# Neural-network predictions

ML-r2SCAN+U+rVV10 run on BeCl2 (beryllium chloride) (R-3m, #166) finished: hole effective mass in the ab plane = 3.4 mₑ
ML-DFT (r2SCAN) run on cadmium scandium niobium oxide (Cd2ScNbO6) (R3, #146) finished: hole effective mass in the ab plane = 2.42 mₑ
ML-r2SCAN+U+rVV10 run on cesium chromium chloride (Cs3Cr2Cl9) (P63/mmc, #194) finished: hole effective mass in the ab plane = 7.4 mₑ
ML-r2SCAN+U run on MnSrSi3O9 (P-6c2, #188) finished: hole effective mass in the ab plane = 9.2 mₑ